Approximate values from a learned model (not simulated directly):

- In6PtSr2 in #164: ML-r2SCAN meta-GGA interband ε2 (0.75 eV) 64
- Fe12CoSr5O24 in #44: ML-r2SCAN+U largest atomic moment 3.8 μB
- MgVGe2Pd2 in #51: ML-r2SCAN meta-GGA volume 16 Å³ per atom
- AlGa2BiO6 in #15: ML-r2SCAN meta-GGA reflectance below the gap 0.11
- Sr2LaCu2NbO8 in I4/mcm: ML-r2SCAN+U magnetisation 0.00 T
- Mg7Ni5Sc in #44: ML-r2SCAN meta-GGA elastic constant (C12) 51 GPa
- Zn3SnS4 in #156, at 300 kelvin: ML-r2SCAN meta-GGA median speed (heat carriers) 2.0 km/s
- In0.375Al0.0625Ga0.5625P/Al0.25Ga0.75As0.875P0.125 interface grown on InP(001): ML-HSE06 + spin-orbit coupling estimated second layer's gap 1.1 eV
- Ag2CoBa6GeAs6 in #31: ML-r2SCAN+rVV10 volume 29 Å³ per atom
- BaV2O8Se in #62: ML-r2SCAN + spin-orbit coupling conduction spin splitting coefficient α 0.000 eV Å
- Bi4In8Al15Ti5 in #139: ML-r2SCAN meta-GGA interband ε2 (1.5 eV) 42
- Ag6Ti2OSe6 in P21/c: ML-r2SCAN+rVV10 density 6.3 g/cm³